BaLa6Mg (space group C2/m) by ML-r2SCAN => bulk modulus 19 GPa
hexagonal WTaCsN$_{4}$ (space group P6$_{3}$) by ML-r2SCAN => bulk modulus 47 GPa
trigonal RaNiS$_{2}$O$_{8}$ (space group P321) by ML-r2SCAN+U => bulk modulus 51 GPa
tetragonal Mg$_{3}$Bi$_{4}$ (space group I4/mmm) by ML-r2SCAN => bulk modulus 38 GPa
trigonal Lu$_{5}$Y$_{5}$O$_{8}$ (space group P$\bar{3}$) by ML-r2SCAN => bulk modulus 105 GPa
tetragonal Pt$_{2}$ZrCo (space group P4/mmm) by ML-r2SCAN => bulk modulus 211 GPa
tetragonal IrUInO$_{6}$ (space group P4$_{2}$nm) by ML-r2SCAN+U => bulk modulus 199 GPa
triclinic Sn$_{2}$CuTi$_{3}$Zr$_{2}$ (space group P$\bar{1}$) by ML-r2SCAN => bulk modulus 113 GPa
monoclinic NiV$_{4}$TaSr$_{3}$O$_{13}$ (space group C2/c) by ML-r2SCAN+U => bulk modulus 158 GPa
cubic MgBa$_{2}$SeO$_{6}$ (space group Fm$\bar{3}$m) by ML-r2SCAN => bulk modulus 129 GPa
tetragonal lutetium niobate (LuNbO$_{4}$) (space group I4$_{1}$/a) by ML-r2SCAN => bulk modulus 157 GPa
trigonal Ag$_{2}$BP (space group P$\bar{3}$) by ML-r2SCAN => bulk modulus 83 GPa